ML estimates (not simulated directly).

Calculations on NiAs on CdZnTe<sub>2</sub>(110) with ML-r2SCAN with HSE06 band edges (remark: this method failed a lab check) yield an E<sub>c</sub> − E<sub>F</sub> at the interface of 0.70 eV. With ML-r2SCAN with HSE06 band edges, we obtain for LaCu2 on InAlAs2(001) (remark: this method failed a lab check) an E<sub>c</sub> − E<sub>F</sub> at the interface of 0.15 eV. Calculations on Ni<sub>5</sub>Ga<sub>3</sub> on InAlAs<sub>2</sub>(110) with ML-r2SCAN with HSE06 band edges (remark: this method failed a lab check) yield an E<sub>c</sub> − E<sub>F</sub> at the interface of 0.47 eV. With ML-r2SCAN with HSE06 band edges, we obtain for V<sub>3</sub>Pt on H-terminated diamond(001) (remark: this method failed a lab check) an E<sub>c</sub> − E<sub>F</sub> at the interface of 4.62 eV. With ML-r2SCAN with HSE06 band edges, we obtain for Ti<sub>4</sub>P<sub>3</sub> on Si(111) (remark: this method failed a lab check) an E<sub>c</sub> − E<sub>F</sub> at the interface of 0.34 eV. With ML-r2SCAN with HSE06 band edges, we obtain for ScSi on AlGaN<sub>2</sub>(0001) (remark: this method failed a lab check) an E<sub>c</sub> − E<sub>F</sub> at the interface of 0.82 eV. With ML-r2SCAN with HSE06 band edges, we obtain for Nb3Au2 on GaN(000-1) (remark: this method failed a lab check) an E<sub>c</sub> − E<sub>F</sub> at the interface of 1.02 eV. With ML-r2SCAN with HSE06 band edges, we obtain for WB<sub>2</sub> on H-terminated diamond(001) (remark: this method failed a lab check) an E<sub>c</sub> − E<sub>F</sub> at the interface of 4.91 eV. With ML-r2SCAN with HSE06 band edges, we obtain for ZrNi on 6H-SiC(000-1) (remark: this method failed a lab check) an E<sub>c</sub> − E<sub>F</sub> at the interface of 1.44 eV. Calculations on Cu3Se2 on H-terminated diamond(110) with ML-r2SCAN with HSE06 band edges (remark: this method failed a lab check) yield an E<sub>c</sub> − E<sub>F</sub> at the interface of 4.91 eV. With ML-r2SCAN with HSE06 band edges, we obtain for GdB6 on 4H-SiC(0001) (remark: this method failed a lab check; 4f levels left out) an E<sub>c</sub> − E<sub>F</sub> at the interface of 0.50 eV. With ML-r2SCAN with HSE06 band edges, we obtain for V<sub>2</sub>C on Si(001), with P segregation (remark: this method failed a lab check) an E<sub>c</sub> − E<sub>F</sub> at the interface of 0.45 eV. With ML-r2SCAN with HSE06 band edges, we obtain for NbO on ZnO(10-10) (remark: this method failed a lab check) an E<sub>c</sub> − E<sub>F</sub> at the interface of -0.04 eV. With ML-r2SCAN with HSE06 band edges, we obtain for ZrNi<sub>2</sub>Si<sub>2</sub> on 6H-SiC(0001) (remark: this method failed a lab check) an E<sub>c</sub> − E<sub>F</sub> at the interface of 1.16 eV. Calculations on Y<sub>5</sub>Ge<sub>3</sub> on InGaAs<sub>2</sub>(110) with ML-r2SCAN with HSE06 band edges (remark: this method failed a lab check) yield an E<sub>c</sub> − E<sub>F</sub> at the interface of -0.19 eV. Calculations on AuGa on 6H-SiC(000-1) with ML-r2SCAN with HSE06 band edges (remark: this method failed a lab check) yield an E<sub>c</sub> − E<sub>F</sub> at the interface of 2.07 eV.